To the reader: each result here is what a machine-learned model estimates the named functional would give, not a calculation or measurement. Some random noise has been added.

For reference, the ML-predicted r2SCAN+rVV10 work of separation (relaxed, with the impurity staying on whichever surface gives the lower energy) for a layer of Co(0001) on a substrate of In2O3(01-12) (corundum structure) with B at a dose of 2.4e14 cm^-2 sandwiched between them (remark: this method failed a lab check: a work of adhesion's change between two substrates) is about 2.0 J/m2.
Estimated film-substrate work of separation (including relaxation, with the impurity remaining on the surface where it is more stable) for Al(111)/rock salt-type HfC(110) with a sheet density of 9.3e14 O atoms per cm² between film and substrate (remark: this method has passed no lab check, and failed one on pairs that react) (ML-predicted r2SCAN+rVV10): 3.12 J/m².
The table lists the ML-predicted r2SCAN+rVV10 separation energy per unit area (after relaxation, impurity kept on the side that minimizes the energy) for the Ag(001)/Al-ended 211 MAX-type Ti2AlC(0001) interface with 10.3 atoms of Cl per square nanometre (remark: this method has passed no lab check, and failed one on pairs that react) as about 0.53 J/m².
Modelling Pt(111) on fluorite-type CaF2(111) with an amount of H equivalent to 2/3 ML between them (remark: this method failed a lab check: a work of adhesion's change between two substrates) with ML-predicted r2SCAN+rVV10, one finds that the interfacial work of separation (both surfaces relaxed, impurity retained by the one that binds it more strongly) is about 0.29 J/m².
For Nb(110) in contact with Ta-ended Ta2B(001) (CuAl2 structure) across an interface containing a sheet density of 7.5e14 Mg atoms per cm² (remark: this method has passed no lab check, and failed one on pairs that react), we find the ML-predicted r2SCAN+rVV10 relaxed work of adhesion to be 2.3 J/m².
The value we adopt for the ML-predicted r2SCAN relaxed work of separation of the interface between Pb(001) and β-YF3-type YF3(001) containing 2.3e14 atoms/cm² of Zr (remark: not checked against measurements) is about 0.8 J/m².
Within the ML-predicted r2SCAN+rVV10 approximation, the relaxed work of separation for the In(101)/fluorite-type CoSi2(110) interface after the addition of 1.0e15 N atoms per square centimetre (remark: this method has passed no lab check, and failed one on pairs that react) takes the value 1.4 J/m2.
Here the relaxed work of separation for CoSi2(110) (fluorite structure) coated with Sn(100), with C at an areal density of 2.5 nm^-2 at the boundary (remark: this method has passed no lab check, and failed one on pairs that react) is given by ML-predicted r2SCAN+rVV10 as about 2.07 J/m².
The ML-predicted r2SCAN+rVV10 value of the relaxed separation work for the Bi(0001)-on-YVO4(100) (zircon structure) interface carrying 2.00 ML of F (remark: this method failed a lab check: a work of adhesion's change between two substrates) is 0.81 J/m2.
The interfacial work of separation obtained with ML-predicted r2SCAN+rVV10 for an overlayer of Pt(001) on berlinite-type GaPO4(01-12) with 3.7 O atoms per square nanometre at the buried interface (remark: this method failed a lab check: a work of adhesion's change between two substrates) is 0.98 J/m2.
For Rh(001) on AlF3(10-10) (rhombohedral trifluoride structure) with C at a dose of 2.5e14 cm^-2 between them (remark: this method failed a lab check: a work of adhesion's change between two substrates), we find the ML-predicted r2SCAN+rVV10 relaxed adhesion energy (work per area to split the interface, minimized over which surface keeps the impurity) to be 0.4 J/m².
The predicted relaxed separation work (lower of the values for leaving the impurity on the film or on the substrate) for the Au(001)/MoB2(10-14) (rhombohedral MoB2 structure) stack with 7.1 Zr atoms per square nanometre between the layers (remark: not checked against measurements), using ML-predicted r2SCAN, is 3.1 J/m².
With ML-predicted r2SCAN+rVV10, the relaxed separation work for an overlayer of Sn(100) on rock salt-type TiN(001) with O at a coverage of 0.20 ML at the buried interface (remark: this method has passed no lab check, and failed one on pairs that react) is 1.1 J/m2.
